Surrogate-model predictions

ML-hybrid DFT (HSE06) predicts that the Mo-Hf pair (Mo_Ga–Hf_Ga) in beta-Ga₂O₃ (C2/m, no. 12) has a binding energy (positive if they attract) (between neutral defects) of 0.07 eV. ML-estimated hybrid DFT (HSE06) predicts that the Na-As pair (Na_Mg–As_O) in MgO has a binding energy (positive if they attract) (As_O(0) + Na_Mg(-1) → As_O–Na_Mg(-1)) of 0.13 eV. ML-predicted hybrid DFT (HSE06) predicts that the Si-In pair (Si_Ge–In_Ge) in Ge has a binding energy (positive if they attract) (In_Ge(-1) + Si_Ge(0) → In_Ge–Si_Ge(-1)) of 0 eV. ML-estimated hybrid DFT (HSE06) predicts that the F-Sc pair (Fᵢ–Sc_In) in bixbyite In₂O₃ (Ia3̄, no. 206) has a binding energy (positive if they attract) (Sc_In(+1) + F_i(0) → Sc_In–F_i(+1)) of 0.57 eV. estimated hybrid DFT (HSE06) gives the Zr-W pair (Zr_Hf–W_Hf) in polar orthorhombic HfO₂ (Pca2₁, no. 29) a binding energy (positive if they attract) (Fermi level at the conduction band's bottom) of -0.35 eV. ML-hybrid DFT (HSE06) gives Ca on Si's site next to N on O's site in Si2N2O (Cmc21) a binding energy (positive if they attract) (Fermi level at mid-gap) of -1.09 eV. estimated hybrid DFT (HSE06) predicts that the Ta-Fe pair (Ta_Mo–Fe_Mo) in 2H-MoS₂ has a binding energy (positive if they attract) (between neutral defects) of -0.11 eV. ML-hybrid DFT (HSE06) predicts that the Ge-As pair (Ge_Si–As_Si) in 3C-SiC (F4̄3m, no. 216) has a binding energy (positive if they attract) (Fermi level at the conduction band's bottom) of -0.05 eV. ML-predicted hybrid DFT (HSE06) predicts that the H-Mo pair (Hᵢ–Mo_Al) in AlN has a binding energy (positive if they attract) (Mo_Al(+1) + H_i(+1) → Mo_Al–H_i(+2)) of -0.09 eV. ML-predicted hybrid DFT (HSE06) predicts that the Sc-S pair (Sc_Si–S_O) in zircon-type ZrSiO₄ has a binding energy (positive if they attract) (between neutral defects) of 1.55 eV. ML-hybrid DFT (HSE06) gives Ge on Ga's site next to interstitial Na in wurtzite GaN (P63mc) a binding energy (positive if they attract) (Ge_Ga(+1) + Na_i(+1) + 2 e⁻ → Ge_Ga–Na_i(0)) of -0.36 eV. ML-estimated hybrid DFT (HSE06) predicts that the Si-K pair (Si_As–K_Ga) in GaAs has a binding energy (positive if they attract) (K_Ga(-2) + Si_As(-1) → K_Ga–Si_As(-3)) of -0.92 eV. ML-predicted hybrid DFT (HSE06) predicts that C on Si's site next to Li on Si's site in beta-Si3N4 (P63/m) has a binding energy (positive if they attract) (C_Si(0) + Li_Si(-3) → C_Si–Li_Si(-3)) of 0.77 eV. ML-hybrid DFT (HSE06) predicts that the Fe-Ge pair (Feᵢ–Ge_C) in cubic diamond (C) has a binding energy (positive if they attract) (Fermi level at mid-gap) of 0.05 eV. ML-hybrid DFT (HSE06) predicts that the O-Ag pair (Oᵢ–Ag_Si) in Si has a binding energy (positive if they attract) (Fermi level at the conduction band's bottom) of 0.48 eV. ML-hybrid DFT (HSE06) predicts that Cd on Be's site next to Nb on Be's site in wurtzite BeO (P63mc) has a binding energy (positive if they attract) (Cd_Be(0) + Nb_Be(+1) → Cd_Be–Nb_Be(+1)) of 0.27 eV. ML-estimated hybrid DFT (HSE06) gives the K-B pair (K_Si–B_Si) in alpha-quartz SiO₂ a binding energy (positive if they attract) (B_Si(-1) + K_Si(-3) → B_Si–K_Si(-4)) of -1.37 eV. estimated hybrid DFT (HSE06) gives the S-B pair (S_As–B_Ga) in CuAu-I ordered GaInAs₂ (P4̄m2, no. 115) (an ordered alloy) a binding energy (positive if they attract) (between neutral defects) of -0.25 eV. estimated hybrid DFT (HSE06) predicts that Cd on Zn's site next to S on Se's site in zinc-blende ZnSe (F-43m) has a binding energy (positive if they attract) (Fermi level at mid-gap) of 0.13 eV. surrogate hybrid DFT (HSE06) gives the Cl-Be pair (Cl_O–Be_Ti) in rutile TiO₂ (P4₂/mnm, no. 136) a binding energy (positive if they attract) (Be_Ti(0) + Cl_O(+1) → Be_Ti–Cl_O(+1)) of 1.15 eV. ML-hybrid DFT (HSE06) gives the N-Ga pair (Nᵢ–Ga_O) in monoclinic ZrO₂ a binding energy (positive if they attract) (Ga_O(-2) + N_i(-2) → Ga_O–N_i(-4)) of -0.29 eV. ML-hybrid DFT (HSE06) predicts that Ni on Cu's site next to a vacancy of Cu in Cu2O (Pn-3m) has a binding energy (positive if they attract) (Fermi level at mid-gap) of 0.33 eV. ML-estimated hybrid DFT (HSE06) predicts that the K-vacancy pair (Kᵢ–V_O) in ZnO has a binding energy (positive if they attract) (Fermi level at the conduction band's bottom) of 0.17 eV. ML-predicted hybrid DFT (HSE06) gives the Zn-O pair (Zn_W–O_Se) in 2H-WSe₂ (P6₃/mmc, no. 194) a binding energy (positive if they attract) (between neutral defects) of 0.41 eV.